bilayer CuBr was studied in ML-r2SCAN+rVV10 (remark: this method failed a lab check), where its work of separation equals 0.279 J/m².
a Zr (0001) coating on LiTaO$_3$ (11$\bar{2}$0) was studied in ML-r2SCAN+rVV10 (remark: this method failed a lab check), where its work of separation equals 2.63 J/m².